Estimates for ideal, clean interfaces

* Pb(001)/thortveitite-structured Y2Si2O7(111): ML-estimated r2SCAN+rVV10 (remark: this method failed a lab check: a work of adhesion's change between two substrates) interface separation energy 0.42 J m-2
* film of R-3m PtCoO2(0001) on Pnma BaCu2Se2(001): ML-estimated r2SCAN+rVV10 (remark: this method failed a lab check: work of separation) work of separation per unit area 3.28 J m-2
* P63/mmc Ho(10-11) on Pnma SrY2O4(001): ML-estimated r2SCAN+rVV10 (remark: this method failed a lab check: work of separation) work of separation per unit area 1.82 J m-2
* film of Fm-3m Pt(100) on R-3 YI3(0001): ML-estimated r2SCAN+rVV10 (remark: this method failed a lab check: work of separation) work of separation per unit area 0.6 J m-2
* film of P21/c MoO2(100) on Fm-3m Cu(110): ML-estimated r2SCAN+rVV10 work of separation per unit area 1.56 J m-2
* Pm-3m TiTc(110) on Fm-3m ZrN(100): ML-estimated r2SCAN+rVV10 work of separation per unit area 3.15 J m-2
* film of I4/mcm Hf2Si(101) on P6/mmm MgB2(0001): ML-estimated r2SCAN+rVV10 work of separation per unit area 4.91 J m-2
* film of I-4 Ni3P(110) on Fmmm Cs2P3(111): ML-estimated r2SCAN+rVV10 (remark: this method failed a lab check: work of separation) work of separation per unit area 0.87 J m-2
* Cu3Au(111)/CuAl2-structured W2B(101): ML-estimated r2SCAN+rVV10 (remark: this method has passed no lab check, and failed one on pairs that react) interface separation energy 3.76 J m-2
* R-3m Bi2Te2S(0001) on Fm-3m Mg2Sn(111): ML-estimated r2SCAN+rVV10 work of separation per unit area 0.49 J m-2
* I-42d AgGaSe2(110) on I-42d MgGeAs2(110): ML-estimated r2SCAN+rVV10 work of separation per unit area 1.16 J m-2
* film of R-3 CaSnO3(10-14) on Cmce P(010): ML-estimated r2SCAN+rVV10 work of separation per unit area 0.43 J m-2
* film of Fd-3m MgCu2(100) on I-42d CaGeN2(001): ML-estimated r2SCAN+rVV10 (remark: this method failed a lab check: work of separation) work of separation per unit area 1.89 J m-2
* film of P63/mmc Ru(10-10) on R-3m B6O(01-12): ML-estimated r2SCAN+rVV10 (remark: this method failed a lab check: work of separation) work of separation per unit area 3.68 J m-2
* Im-3m Fe(110) on I4/mmm Sr2ZnN2(001): ML-estimated r2SCAN+rVV10 (remark: this method failed a lab check: work of separation) work of separation per unit area 1 J m-2
* Ta(110) on HfN(001) (rock salt structure): ML-estimated r2SCAN+rVV10 (remark: this method has passed no lab check, and failed one on pairs that react) interface separation energy 3.58 J m-2
* film of I4/m Zr5Te4(110) on P63/mmc Co(10-10): ML-estimated r2SCAN+rVV10 work of separation per unit area 2.03 J m-2
* Pnma TiSi(210) on Pca21 ZrO2(100): ML-estimated r2SCAN+rVV10 (remark: this method failed a lab check: work of separation) work of separation per unit area 1.91 J m-2
* film of P4/mmm FePt(100) on Fd-3m La2Hf2O7(110): ML-estimated r2SCAN+rVV10 (remark: this method failed a lab check: work of separation) work of separation per unit area 1.11 J m-2
* R-3m SrSn2As2(0001) on R-3m B13C2(0001): ML-estimated r2SCAN+rVV10 work of separation per unit area 1.41 J m-2
* film of Pnma NdRhO3(001) on F-43m GaAs(110): ML-estimated r2SCAN+rVV10 work of separation per unit area 1.67 J m-2
* film of Pnma IrGe(101) on P63/mmc Co(0001): ML-estimated r2SCAN+rVV10 work of separation per unit area 3.76 J m-2
* film of Fm-3m ZrN(100) on Pm-3m TbHg(111): ML-estimated r2SCAN+rVV10 work of separation per unit area 2.02 J m-2
* film of P21/m HfTe3(001) on Fm-3m Rh2P(100): ML-estimated r2SCAN+rVV10 work of separation per unit area 2.28 J m-2